tetragonal NbTa3Mo4 (#123); ML-DFT (r2SCAN); min. plasma freq. 7.29 eV